Values estimated by a neural network for known or invented materials (not simulated directly):

When the ZrSiS/single-layer BiOCl junction is calculated with ML-r²SCAN+rVV10 with HSE06 band edges (remark: this method failed a lab check), the barrier height Φ_Bn is 0.16 eV.
When GaN (000-1) covered by TiSi2 is calculated with ML-r²SCAN with HSE06 band edges (remark: this method failed a lab check), the barrier height Φ_Bn is 0.56 eV.
We ran ML-r²SCAN on a (0001) slab of La5Sn3N in P63/mcm and found that its work function is 2.38 eV.
We ran ML-r²SCAN+rVV10 on a (421) slab of Li7Sc2BiSe2S3 in Pnnm and found that its surface energy per unit area is 0.60 J/m^2.
When InP/In0.0625Ga0.9375As on In0.375Ga0.625As(001) is calculated with ML-HSE06 + SOC (remark: this method failed a lab check), the valence band offset of the first layer with respect to the second layer is -0.49 eV.
We ran ML-r²SCAN on Nd3Zr2As2Sb in P4/nmm and found that its compression modulus is 82 GPa.
We ran ML-r²SCAN on crystalline Nb3YN4 on amorphous ZrO2 (remark: a learned potential made the glass) and found that its unrelaxed W_sep is 2.32 J/m^2.
We ran ML-r²SCAN on WTi on top of a-Al2O3 (remark: a learned potential made the glass) and found that its unrelaxed W_sep is 3.48 J/m^2.
When BaYCuO3 in C2/c is calculated with ML-r²SCAN, the m_e* is 0.98 m₀.
When Rh (001) on zinc blende-type BAs (110) is calculated with ML-r²SCAN+rVV10 with HSE06 band edges, the barrier height Φ_Bn is 1.60 eV.
When amorphous Mg50Zr50 oxynitride with 47% N is calculated with ML-r²SCAN+rVV10 (remark: a learned potential made the glass), the ΔE_f is -2.34 eV/atom.
We ran ML-r²SCAN with HSE06's shift on melt-quenched amorphous In0.77Ga0.09Sn0.07W0.07O1.64 (remark: a learned potential made the glass; this method failed a lab check) and found that its estimated Tauc band gap is 2.62 eV.